Approximate values from a learned model for possibly hypothetical materials

- amorphous P<sub>0.74</sub>Sn<sub>0.26</sub>O<sub>2.37</sub>: ML-r²SCAN+rVV10 (remark: a learned potential made the glass) energy of formation -2.15 eV atom⁻¹
- Sr<sub>2</sub>InTaO<sub>6</sub> in P2<sub>1</sub>/c, no. 14, (10-1) surface, from the bulk band edges: ML-DFT-r2SCAN ionization energy 6.71 eV
- SrAl2O4 in P21/c, at 300 K: ML-DFT-r2SCAN isotopically pure κ<sub>ph</sub> 2.25 W/(m K)
- Pt in P6<sub>3</sub>/mmc, no. 194, dilute limit of Si doping: ML-r²SCAN+rVV10 solution energy referenced to the solute's elemental chemical potential -1.53 eV
- BaCaAg<sub>2</sub>P<sub>2</sub> in P-3m1, no. 164: ML-DFT-HSE06 clamped-ion dielectric permittivity ε(∞) 10.6
- Fe<sub>5</sub>Si<sub>3</sub> on a 4H-SiC(0001) substrate: ML-DFT-r2SCAN interfacial energy σ 2.55 J m-2
- MgZnCr<sub>4</sub>O<sub>8</sub> in F-43m, no. 216, (110) surface: ML-r²SCAN+U γ<sub>surf</sub> 1.94 J m-2
- CaIn<sub>2</sub>Se<sub>4</sub> in Cmcm, no. 63: ML-DFT-r2SCAN hole effective mass m<sub>p</sub>* 0.93 m₀
- Zn<sub>2</sub>Ga<sub>2</sub>Te<sub>5</sub> in C2, no. 5: ML-DFT-r2SCAN r2SCAN-calculated ε<sub>inf</sub> 8.8
- NiAl(110)/A-type sesquioxide-structured La<sub>2</sub>O<sub>3</sub>(0001) interface: ML-r²SCAN+rVV10 (remark: this method failed a lab check) ideal work of separation 1.10 J m-2
- Fe in Cu at 700 K: ML-DFT-r2SCAN Gibbs free energy of grain boundary segregation -0.14 eV
- monolayer h-BN on NiAl(110): ML-r²SCAN+rVV10 with HSE06 band edges (remark: this method failed a lab check) n-type barrier height 3.43 eV